- hexagonal Sr3Y2Al5Sn (space group No. 187): ML-r2SCAN absorptive part of the interband relative permittivity at 2 eV 20.9
- cubic HfNbAl6Ni2Ru (space group No. 225): ML-r2SCAN tensile modulus 215 GPa
- orthorhombic MgZn2Sn2 (space group No. 69): ML-r2SCAN visible light transmittance of a 10 nm film 13.0 %
- orthorhombic La3ScAl9Ni4Se9 (space group No. 47): ML-r2SCAN cohesive energy of the solid 4.56 eV atom⁻¹
- Ca3CuNi2Pd2 (space group Pmmm): ML-r2SCAN 13 component of the elastic stiffness tensor in Voigt notation 51 GPa
- GaN (space group P63mc), Co on Ga's site: ML-r²SCAN, against HSE06's band edges min(ET − EV, EC − ET) for the deepest defect level 1.28 eV
- orthorhombic MgCoZn (space group No. 74): ML-r2SCAN 66 component of the elastic stiffness tensor in Voigt notation 42.7 GPa
- tetragonal CaNa2O4 (space group No. 88): ML-r2SCAN κph,min 1.42 W/(m·K)
- C8H24N7Ta (space group C2/m): ML-r²SCAN+SOC r2SCAN gap with SOC 2.10 eV
- Sr2Ca2YZrSb6W8 (space group Pmc21): ML-r2SCAN spectral position of the reflectivity minimum 531 nm
- Al (111) on a Sr-terminated SrZrO3 (010) (orthorhombic perovskite type) substrate: ML-r²SCAN+rVV10 interfacial distance 2.53 Å
- Sr7Br2F12 (space group P-6): ML-r2SCAN m*_pol (electron) 1.38 m_0
- orthorhombic LiGaSiO4 (space group No. 62): ML-r²SCAN shifted to the HSE06 gap Abbe no. 71
- monoclinic C3H12Ag2Cl2N6S3 (space group No. 13): ML-r²SCAN+rVV10 shifted to the HSE06 gap direct absorption onset at α = 1 μm⁻¹ 4.39 eV
- cubic NiYbPtIn (space group No. 216): ML-r2SCAN maximum local spin magnetic moment μ_spin within a sphere 0.51 μ_B
- Rh(001) on RuB2(210) (ruthenium diboride structure): ML-r²SCAN+rVV10 (remark: this method failed a lab check) wetting angle 62 deg
- monoclinic Au2GeS4 (space group No. 14): ML-r²SCAN+SOC valence-band spin splitting Δv 0.00 meV
- monoclinic SbSiSe (space group No. 5): ML-r2SCAN κph,min 0.376 W/(m·K)
- BaTeSc4O7 (space group Cc): ML-r²SCAN+U high-frequency edge of the phonon DOS 692 cm-1
- Nb3Sb(AsO4)6 (space group R3): ML-r2SCAN averaged LO-phonon energy ELO 66.2 meV
- tetragonal RbSe (space group No. 140): ML-r²SCAN+rVV10 shifted to the HSE06 gap birefringence in the long-wavelength limit 0.32
- hexagonal Rb3RhAlI9 (space group No. 187): ML-vdW-DF-cx atomic volume 39.6 Å³ per atom
- cubic Ca3SeO (space group No. 221): ML-GW (G₀W₀@HSE06) predicted energy gap including spin-orbit interaction 0.88 eV
- Y2NiRh2 (space group P3m1): ML-r2SCAN spectral position of the reflectivity minimum 528 nm